Predictions of a model fitted to DFT for real and hypothetical materials (not calculations).

When monoclinic KIrSnS4 (space group Pm) (300 K) is calculated with ML-r²SCAN, the phonon thermal conductivity of the isotopically pure crystal is 4.7 W/(m·K).

When trigonal CrNb3(SbO4)6 (space group P-3c1) is calculated with ML-r2SCAN+U, the elastic shear modulus is 90 GPa.

When Sc on B's site in Ca3(BO3)2 (space group R-3c) is calculated with ML-HSE (remark: further charges may be stable), the acceptor ionization energy (-/0) is 5.55 eV.

We ran ML-r²SCAN on the (101) surface of Y4HfIr5 (space group P4/mmm) and found that its workfunction is 3.36 eV.

When the (01-12) facet of rhombohedral NdCuBr2 (space group R-3m) is calculated with an ML model of the study of adsorption in HSE06+D4 (starting from r2SCAN's structures), the energy of adsorption of OH from the D4-corrected HSE06 hybrid functional is -0.13 eV.

We ran ML-r2SCAN+rVV10 on Sn(100) on IrO2(101) (remark: this method failed a lab check) and found that its work of separation is 1.98 J/m².

We ran ML-r2SCAN+rVV10 on amorphous Se0.45Sb0.3Te0.15Ge0.1 (remark: a learned potential made the glass) and found that its E_form is -0.13 eV per atom.

We ran ML-r²SCAN on tetragonal TiFe3Pt12 (space group P4/mmm) and found that its ΔHf is -0.46 eV per atom.

We ran ML-r²SCAN on a dilute Se solute in Ni (space group P63/mmc) and found that its enthalpy of dissolution of the solute from its elemental form is 0.51 eV.

When the SrTiN2(001) [P4/nmm]/Bi2OS2(001) [P4/nmm] heterointerface is calculated with ML-r2SCAN+rVV10 with HSE06 band edges, the barrier height for holes going from SrTiN2 to Bi2OS2 is 0.81 eV.

When trigonal BiCoAlO6 (space group P-31c) (300 K) is calculated with ML-r2SCAN+U, the phonon thermal conductivity of the isotopically pure crystal is 15.1 W/(m·K).

We ran an ML model of a dielectric-dependent hybrid + spin-orbit coupling on the β-(AlxIn1−x)2O3 (x = 0.75)–β-Al0.25In0.25Ga1.5O3 heterointerface (substrate: β-Al0.5Ga1.5O3(001)) (remark: this method failed a lab check) and found that its barrier height for electrons going from β-Al1.5In0.5O3 to β-Al0.25In0.25Ga1.5O3 is -0.78 eV.

When a neutral C vacancy in HfAlC (space group Pmma) (C-rich) is calculated with ML-r²SCAN, the formation enthalpy is 1.75 eV.

When monolayer SnSe on ZrSiS is calculated with ML-r2SCAN+rVV10, the work of adhesion W_adh for rigid separation is 0.39 J/m².

We ran ML-r2SCAN+rVV10 on rhombohedral ordered RbMg0.5Cd0.5Br3 (space group R-3m) and found that its ΔHf is -1.64 eV per atom.

We ran ML-r2SCAN+rVV10 on the (101) surface of NdAsSe (space group Pnma) (remark: 4f levels left out) and found that its ionization energy is 4.38 eV.

When Sr3PbSe4 (space group I4/mmm) is calculated with ML-r2SCAN+rVV10, the elastic shear modulus is 29.4 GPa.

When monoclinic NbAg2Bi3Pd12 (space group C2/m) is calculated with ML-r²SCAN, the bulk modulus K is 136 GPa.

When hexagonal Ni3Ga4Si2 (space group P-62m) is calculated with ML-r²SCAN, the elastic shear modulus is 60 GPa.

We ran an ML model of a dielectric-dependent hybrid + spin-orbit coupling on the BaxSr1−xTiO3 (x = 0.5)–KTaO3 heterointerface (substrate: La0.5Y0.5AlO3(001)) (remark: this method failed a lab check) and found that its barrier height for electrons going from Ba0.5Sr0.5TiO3 to KTaO3 is -0.01 eV.

When Ag(001) on Si2N2O(110) (sinoite structure) is calculated with ML-r2SCAN+rVV10 with HSE06 band edges, the ΦBn is 4.24 eV.

We ran ML-r2SCAN+rVV10 on orthorhombic BrLuCuTe3 (space group Cmcm) and found that its predicted energy gap is 0.00 eV.

We ran ML-HSE on a neutral V_O center in monoclinic LuNaSi2O6 (space group C2/c) (O-rich chemical potentials) and found that its formation enthalpy is 5.86 eV.

When trigonal LuHf4In3O14 (space group P3) is calculated with ML-HSE (remark: without LO-TO splitting), the ω_max(Γ) is 755 cm^-1.

When trigonal Ga10ON8 (space group P3m1) is calculated with ML-r²SCAN, the predicted energy gap is 0.00 eV.

We ran ML-r²SCAN on the (100) surface of Lu5Si4 (space group P21/c) and found that its γ_surf is 1.18 J/m².

We ran ML-r2SCAN with HSE06 band edges on ZrN on ZnS(001) (remark: this method failed a lab check) and found that its ΦBn is 1.07 eV.

We ran ML-r2SCAN+U on Ba2Lu5HfHO11 (space group P-6m2) and found that its predicted energy gap is 3.59 eV.

We ran an ML model of a dielectric-dependent hybrid + spin-orbit coupling on the KNbO3–LaLuO3 heterointerface (substrate: CaZrO3(001)) (remark: this method failed a lab check) and found that its barrier height for holes going from KNbO3 to LaLuO3 is -0.30 eV.

When the (110) facet of orthorhombic ScPdGa3 (space group Cmcm) is calculated with ML-GGA-PBEsol, the workfunction is 4.28 eV.

We ran ML-r2SCAN+rVV10 on C2H12Br4HgN6 (space group C2/c) and found that its mh is 4.3 m_0.

When Cu(111) on CaCO3(10−14) (calcite structure) is calculated with ML-r2SCAN+rVV10 with HSE06 band edges, the ΦBn is 3.73 eV.